Estimated by a model fitted to DFT

cubic MgPd (110) covered by orthorhombic YSi (010) by surrogate r²SCAN+rVV10 => interface separation energy 2.1 J m⁻²
cubic RbCl (110) covered by cubic AlP (110) by surrogate r²SCAN+rVV10 => interface separation energy 0.38 J m⁻²
trigonal GeO₂ (101̄0) covered by cubic SrPd₂ (111) by surrogate r²SCAN+rVV10 (remark: this method failed a lab check: work of separation) => interface separation energy 2.73 J m⁻²
tetragonal SnO₂ (110) covered by hexagonal YB₂ (101̄1) by surrogate r²SCAN+rVV10 (remark: this method failed a lab check: work of separation) => interface separation energy 2.26 J m⁻²
CsCl-type TiRe (110) covered by monoclinic NbSb₂ (201̄) by surrogate r²SCAN+rVV10 => interface separation energy 3.25 J m⁻²
SiO₂ (100) [I4̄2d] covered by cubic Mo₃Ga (100) by surrogate r²SCAN+rVV10 (remark: this method failed a lab check: work of separation) => interface separation energy 2.35 J m⁻²
columbite-type MgNb₂O₆ (010) covered by polar orthorhombic ZrO₂ (110) by surrogate r²SCAN+rVV10 => interface separation energy 2.03 J m⁻²
Pnma SrHfO3(001) on I4/mmm Bi2O2Se(103) by surrogate r²SCAN+rVV10 => interface separation energy 1.31 J m⁻²
hexagonal NdGa₂ (101̄2) covered by face-centered cubic Pd (100) by surrogate r²SCAN+rVV10 => interface separation energy 3.84 J m⁻²
PbFCl-type LaSF (001) covered by orthorhombic AlO₂H (100) by surrogate r²SCAN+rVV10 => interface separation energy 0.34 J m⁻²
film of Ba (110) on fluorite-structured NiSi₂ (111) by surrogate r²SCAN+rVV10 (remark: this method has passed no lab check, and failed one on pairs that react) => work of interfacial separation per unit area 1.96 J m⁻²
β-Zr₂N₂S (0001) covered by rhombohedral Al₂O₃ (0001) by surrogate r²SCAN+rVV10 => interface separation energy 1.28 J m⁻²
film of Fe (110) on ruthenium diboride-structured RuB₂ (110) by surrogate r²SCAN+rVV10 (remark: this method has passed no lab check, and failed one on pairs that react) => work of interfacial separation per unit area 4.64 J m⁻²
hexagonal LaZn₅ (0001) covered by CsCl-type HoMg (110) by surrogate r²SCAN+rVV10 => interface separation energy 2.58 J m⁻²
rhombohedral LaAlO₃ (011̄2) covered by cubic LaRu₂ (100) by surrogate r²SCAN+rVV10 (remark: this method failed a lab check: work of separation) => interface separation energy 3.05 J m⁻²
monoclinic ZrS₃ (001) covered by TiSi₂ (010) [Cmcm] by surrogate r²SCAN+rVV10 (remark: this method failed a lab check: work of separation) => interface separation energy 2.16 J m⁻²
orthorhombic CaH₂ (011) covered by monoclinic HfTe₃ (001) by surrogate r²SCAN+rVV10 (remark: this method failed a lab check: work of separation) => interface separation energy 0.47 J m⁻²
cuprite Cu₂O (110) covered by cubic GaSb (110) by surrogate r²SCAN+rVV10 => interface separation energy 1.26 J m⁻²
orthorhombic CoGe₂ (110) covered by cubic ThN (111) by surrogate r²SCAN+rVV10 => interface separation energy 3.71 J m⁻²
Cu3Au-type HfIr₃ (100) covered by hexagonal Be (0001) by surrogate r²SCAN+rVV10 => interface separation energy 5.39 J m⁻²
P212121 GeF2(101) on P63mc BeO(10-10) by surrogate r²SCAN+rVV10 => interface separation energy 0.71 J m⁻²
Pm-3m VTc(111) on Fm-3m InTe(111) by surrogate r²SCAN+rVV10 => interface separation energy 3.25 J m⁻²
P63/mmc Ta2AlC(0001) on C2/m TaTe2(20-1) by surrogate r²SCAN+rVV10 => interface separation energy 1.83 J m⁻²
P63/mmc Os(10-11) on Pnma Sr2Ge(010) by surrogate r²SCAN+rVV10 (remark: this method failed a lab check: work of separation) => interface separation energy 2.82 J m⁻²
F-43m BeTe(111)B on P-3m1 CaMg2Sb2(0001) by surrogate r²SCAN+rVV10 => interface separation energy 0.9 J m⁻²
tetragonal Sr₂ZnN₂ (001) covered by cubic SnF₃ (100) by surrogate r²SCAN+rVV10 => interface separation energy 0.77 J m⁻²
Fm-3m Rh(100) on P4/mmm Sr2Nb5O9(001) by surrogate r²SCAN+rVV10 => interface separation energy 2.35 J m⁻²
β-ZrMo₂O₈ (001) covered by ReO3-type ScF₃ (110) by surrogate r²SCAN+rVV10 => interface separation energy 0.93 J m⁻²
cubic CuBr (110) covered by face-centered cubic Rh (111) by surrogate r²SCAN+rVV10 (remark: this method failed a lab check: work of separation) => interface separation energy 1.35 J m⁻²
cubic ScNiSb (110) covered by CrSi2-type NbGe₂ (0001) by surrogate r²SCAN+rVV10 (remark: this method failed a lab check: work of separation) => interface separation energy 2.38 J m⁻²
λ-LaBO₃ (100) covered by hexagonal CdSe (0001)B by surrogate r²SCAN+rVV10 => interface separation energy 0.67 J m⁻²
tetragonal CaMoO₄ (001) covered by hexagonal Ta₄AlC₃ (0001) by surrogate r²SCAN+rVV10 (remark: this method failed a lab check: work of separation) => interface separation energy 1.81 J m⁻²